Estimates, from a fitted model

# ML-estimated static dielectric constant; ML-estimated band gap energy [electronvolts]
titanium tin lead oxide (Ti$_{0.67}$Sn$_{0.33}$PbO$_{3}$), 502 3.5
Ba$_{7}$Eu$_{3}$Ti$_{4}$Sb$_{3}$O$_{27}$, 36.1 2.9
ordered Hf$_{0.75}$Ti$_{0.25}$O$_{2}$, 26.1 3.7
Ba$_{3}$As$_{10}$Br$_{2}$O$_{17}$, 11.6 3.7
Si$_{0.1}$C$_{0.9}$, 6.8 4.4
SnSe$_{1.8}$Te$_{0.2}$, 20.0 1.0
bismuth yttrium vanadium oxide (Bi$_{0.46}$Y$_{0.54}$VO$_{4}$), 23.4 2.6
zirconium tungsten zinc oxide (ZrWZnO$_{6}$), 25.2 3.7